Machine-learning estimates, not calculations

## o-hafnium(IV) oxide (space group Pca21, #29), Te–W defect pair (Te(O)–W(Hf))
ML-HSE06 hybrid DFT results
remark: shallow levels aren't counted
transition level below conduction band (+6/+4): 5.24 eV